Surrogate-model predictions

Crystal, Functional, Remark, Interfacial work of separation [J m-2]
actinium dihydride (110) on tantalum dioxide (110), ML-r²SCAN+rVV10, -, 1.5
magnesium tetraboride (100) on RbNdSe2(0001), ML-r²SCAN+rVV10, -, 0.6
RuAl2(111) on gadolinium scandate (110), ML-r²SCAN+rVV10, -, 1.6
gold(100) on yttrium dodecaboride (100), ML-r²SCAN+rVV10, -, 2.2
hexagonal carbon(0001) on CoPt(001), ML-r²SCAN+rVV10, -, 0.8
P6/mmm HfB2(10-11) on Fm-3m HfO2(111), ML-r²SCAN+rVV10, this method failed a lab check: work of separation, 1.4
Cu2CdSnTe4(001) on magnesium germanium arsenide (001), ML-r²SCAN+rVV10, -, 0.9
bismuth(0001) deposited on Y-terminated yttrium diboride (0001) (aluminium diboride type), ML-r²SCAN+rVV10, "this method has passed no lab check, and failed one on pairs that react", 1.2
PtSb(10-10) on nickel(100), ML-r²SCAN+rVV10, -, 2.5